ML-r²SCAN predicts that Ba$_2$CdB$_6$O$_{12}$ (space group R-3) has an optical dielectric constant of 2.86.
ML-r²SCAN+rVV10 gives Fe$_{85}$Sb$_{15}$ metallic glass (remark: a learned potential made the glass) a per-atom formation energy of 0.11 eV/atom.